Compound  Space group  Method  Percentage of solar radiation absorbed by an opaque slab [%]
intermetallic La5Rh2In  #140  ML-r2SCAN  39.6
Ba2CrGe2 (barium chromium germanide)  #72  ML-r2SCAN  60.3
intermetallic NiPt4Sn2  #65  ML-r2SCAN  38.0
Ca2Pt4GeSb3  #115  ML-r²SCAN+rVV10  41.5
SiNiZnGe2  #119  ML-r2SCAN  40.0
Sc2MnCo3  R-3m  ML-r2SCAN  39.4
Hf4ZnInN2  I4mm  ML-r2SCAN  45.4
intermetallic SrAl5  #65  ML-r2SCAN  24.9
Ca2La2Tl2Ga4Au5  #156  ML-r2SCAN  37.6
Hf2TaGe2 (hafnium tantalum germanide)  #127  ML-r2SCAN  48.0
intermetallic LaAuCu2  #160  ML-r2SCAN  37.7
Y2TaN3 (yttrium tantalum nitride)  #71  ML-r2SCAN  37.2
Sr2RuZn2  C2/m  ML-r2SCAN  43.6
SrPtSb2 (strontium platinum antimonide)  #160  ML-r2SCAN  49.7
intermetallic LaY2Ir2  #139  ML-r2SCAN  46.0
Sc2FeInC  P4/mmm  ML-r2SCAN  49.7